Estimates, from a fitted model

For each compound: ML-estimated energy gap [electron volts]; ML-estimated bulk modulus [gigapascals]; ML-estimated heat conductivity [W m⁻¹ K⁻¹]; ML-estimated Debye temperature [kelvin]
Sr3Sn0.6Sb2.4Se8 is 0.99 36.3 0.46 200
AsRhP [Pmn21] is 0.95 169 18 490
CuI0.8Cl0.2 is 2.92 39.0 0.8 170
EuKO2 [I41/amd] is 3.52 81 4.1 330
Al0.6Ga0.4F3 is 9.60 34.9 7.7 540
PtSe1.3S0.7 [P-3m1] is 0.82 51 9 220
Tl3Nb2KSe12 is 1.28 21.4 0.60 150
Li1.5H0.5HfTeO6 [R3] is 4.05 121 2.9 490